A fitted model's guesses for materials that may not exist (not simulated directly):

Ta2PdPt6 [C2/m], (22-1) surface by ML-r²SCAN → vacuum work function 5.1 eV
cubic La4Si3 [#220], (411) surface plane by ML-r2SCAN+rVV10 → vacuum work function 2.7 eV